Compound & Symmetry & Method & Estimated smallest direct gap [eV] \\
\hline
C12H24MgO2 & P-1 & ML-r2SCAN+rVV10 & 3.45 \\